Surrogate-model predictions

1. cubic YAg(111) with a cubic CoSi(111) overlayer: estimated r2SCAN+rVV10 work of separation W_sep 3.18 J m⁻²
2. hexagonal Nb3Se4(10-10) with a hexagonal LiPd(10-10) overlayer: estimated r2SCAN+rVV10 work of separation W_sep 1.7 J m⁻²
3. hexagonal Ta5N6(0001) with a hexagonal LiPd(10-10) overlayer: estimated r2SCAN+rVV10 work of separation W_sep 2.84 J m⁻²
4. tetragonal Ba3SiO5(110) with an orthorhombic InI(010) overlayer: estimated r2SCAN+rVV10 work of separation W_sep 0.87 J m⁻²